Q: What does ML-HSE06 give for KBaTaO4 (I4mm)?
A: The predicted band gap is 3.7 eV.

Q: What does ML-HSE06 + SOC give for the Si1−xGex (x = 0.9375)–InxGa1−xP (x = 0.375) heterointerface, pseudomorphic on GaAs(001) (remark: this method failed a lab check)?
A: The hole barrier from Si0.0625Ge0.9375 into In0.375Ga0.625P is 0.9 eV.

Task: estimate the ML-RPBE result for the (001) Ca4Pd3Ni surface (P21/m).
Answer: DFT (RPBE) adsorption energy for H* -0.5 eV

Task: estimate the ML-r2SCAN+rVV10 result for a-Si0.4B0.22C0.38 (mass density 2.527 g cm⁻³) (remark: a learned potential made the glass).
Answer: energy of formation from the elements 0.2 eV/atom

Task: estimate the ML-r2SCAN with hybrid band edges result for amorphous Sr0.6Zr0.4O1.4 on GaN (remark: a learned potential made the glass; this method failed a lab check).
Answer: conduction-band offset ΔE_c (Sr0.6Zr0.4O1.4 relative to GaN) 1.7 eV

Task: estimate the ML-r²SCAN result for amorphous SiO2/HfO2 with a mixed-oxide dipole layer (50% Sc, 50% V) (remark: a learned potential made the glass; this method failed a lab check; the HfO2 is largely crystalline).
Answer: change in threshold voltage -0.16 V

Q: What does ML-r²SCAN give for Ga2HfEu2O8 (P21)?
A: The compression modulus is 140 GPa.

Task: estimate the ML-r2SCAN with HSE06 band edges result for Si_P in RuP3 (P-1) (growth conditions giving the lowest defect formation energy) (remark: further charges may be stable).
Answer: defect formation energy E^f for a mid-gap Fermi level 0.5 eV